Surrogate-model predictions for possibly hypothetical materials

ML-r2SCAN with HSE06 band edges predicts that Si at the B position in BaAl₂O(BO₃)₂ in R32 (remark: further charges may be stable) has a (1-/0) defect level above the top of the valence band of 4.54 eV. ML-r2SCAN+rVV10 predicts that Ba₂Al₄Te₂Se₃S₅ in P1 (temperature: 300) has a direction-averaged phonon thermal conductivity of the isotopically pure crystal at 300 K from the Boltzmann transport equation with r2SCAN of 0.86 W/m-K.